ML-r2SCAN+rVV10 gives NiPdSn4 in P21/c a σ_abs/V for a small spherical nanoparticle in water at λ = 400–700 nm of 11.1 μm²/μm³.

ML-DFT (r2SCAN) predicts that TiPdP in P-62m has a σ_abs/V for a small spherical nanoparticle in water at λ = 400–700 nm of 13.1 μm²/μm³.

ML-DFT (r2SCAN) predicts that MgHf3Zn4 in Pmmm has a σ_abs/V for a small spherical nanoparticle in water at λ = 400–700 nm of 14.1 μm²/μm³.

ML-DFT (r2SCAN) gives RhAuSn2 in P-3m1 a σ_abs/V for a small spherical nanoparticle in water at λ = 400–700 nm of 16.9 μm²/μm³.

ML-DFT (r2SCAN) gives Ta8TiNbRe22 in Im-3m a σ_abs/V for a small spherical nanoparticle in water at λ = 400–700 nm of 9.1 μm²/μm³.

ML-DFT (r2SCAN) gives Rh5PdZn4 in P4/mmm a σ_abs/V for a small spherical nanoparticle in water at λ = 400–700 nm of 17.8 μm²/μm³.

ML-r2SCAN+rVV10 predicts that Ba2Ra3Zn4Te6 in Pmm2 has a σ_abs/V for a small spherical nanoparticle in water at λ = 400–700 nm of 7.15 μm²/μm³.

ML-DFT (r2SCAN) gives Pt9AgIn2 in P4/mmm a σ_abs/V for a small spherical nanoparticle in water at λ = 400–700 nm of 14.6 μm²/μm³.

ML-DFT (r2SCAN) predicts that ZrPtCu in I4mm has a σ_abs/V for a small spherical nanoparticle in water at λ = 400–700 nm of 9.7 μm²/μm³.

ML-DFT (r2SCAN) predicts that SrCu2In9 in I41/amd has a σ_abs/V for a small spherical nanoparticle in water at λ = 400–700 nm of 8.02 μm²/μm³.

ML-DFT (r2SCAN) gives FePd3Al2 in P4/mmm a σ_abs/V for a small spherical nanoparticle in water at λ = 400–700 nm of 23.4 μm²/μm³.

ML-DFT (r2SCAN) predicts that BaIn3Ga in Cmcm has a σ_abs/V for a small spherical nanoparticle in water at λ = 400–700 nm of 11.3 μm²/μm³.